Neural-network predictions for known or invented materials (not first-principles results):

* monoclinic Ta7ZnCu15O28F11 [C2/c], F interstitial migration, ion charge: -1, path: the easiest: ML-r²SCAN on a learned potential's paths migration barrier 0.7 eV
* trigonal InCrSe3 [P-31m], Se vacancy migration, ion charge: -2, path: the easiest: ML-HSE06 on a learned potential's paths migration barrier 1.3 eV